Rough figures, taken from calculations and perturbed at random

approximate HSE06 gives a S atom occupying an O site beside Hf on the Ga site in beta-Ga2O3 [C2/m] a ε(+3/+1) measured down from the conduction band edge of 3.01 eV.
approximate HSE06 gives a nearest-neighbor pair of an extra, interstitial Si atom and a Sn_Si substitution in diamond cubic Si [Fd-3m] a binding energy (positive if they attract) (Sn_Si(0) + Si_i(-1) → Sn_Si–Si_i(-1)) of 0.04 eV.
approximate HSE06 predicts that the Mg_B-H_i complex in BN [F-43m] has a 0/-2 thermodynamic level (from VBM) of 4.78 eV.
approximate HSE06 predicts that the nearest-neighbour pair of Nb substituting for Hf and F at an interstitial site in monoclinic HfO2 (remark: Nb_Hf–F_i can rearrange into a lower defect; F_i can rearrange into a lower defect) has a binding energy for E_F pinned at mid-gap of 0.26 eV.
approximate r2SCAN gives the +3 state of Sb in interstitial configuration in SnO2 (rutile) a migration energy (along [1 -1 0]) of 1.6 eV.
approximate HSE06 predicts that the first-neighbour pair formed by the N-on-C substitution and one H atom in an interstitial position in C [Fd-3m] has a binding energy (positive if they attract) (Fermi level at the conduction band's bottom) of 1.56 eV.
approximate HSE06 gives strontium on the hafnium site paired with tantalum substituting for hafnium in Hf0.5Zr0.5O2 in hafnia's polar orthorhombic form, with Hf and Zr in alternate (001) planes a transition level for -1/-2 relative to the VBM of 4.53 eV.
approximate HSE06 predicts that a nearest-neighbor pair of a fluorine atom at an interstitial site and a Si_Zr substitution in monoclinic ZrO2 [P21/c] (remark: Si_Zr–F_i(+1) can rearrange into a lower defect; Si_Zr–F_i can rearrange into a lower defect; the host may rearrange around Si_Zr–F_i(+1); the host may rearrange around Si_Zr–F_i(+2)) has a transition level above valence band (+2/+1) of 0.62 eV.
approximate r2SCAN gives migration of interstitial Ti in ZrSiO4 [I41/amd] (zircon-type, charge +2, unpaired electrons: 2) a migration barrier (along [0 0 1]) of 0.2 eV.
approximate HSE06 predicts that O interstitial in charge state -2 in Si3N4 (β-phase) has a kinetic barrier to long-range diffusion (along [0 0 1]) of 0.75 eV.
approximate HSE06 gives the Ta_Mo-H_i pair in bulk 2H-MoS2 an association energy for Ta_Mo(-1) + H_i(0) → Ta_Mo–H_i(-1) of -0.13 eV.
approximate HSE06 gives Fe at a site normally held by Ga directly beside Al at a site normally held by Ga in wurtzite GaN [P63mc] a pair binding energy for a Fermi level at the conduction band's bottom of 0.01 eV.